interface of Al₀.₃₇₅In₀.₆₂₅P with In₀.₂₅Ga₀.₇₅As₀.₀₆₂₅P₀.₉₃₇₅ (substrate: In₀.₆₈₇₅Ga₀.₃₁₂₅P(001))
functional: ML-HSE06 + spin-orbit coupling
remark: this method failed a lab check
valence band offset of the first layer with respect to the second layer: -0.38 eV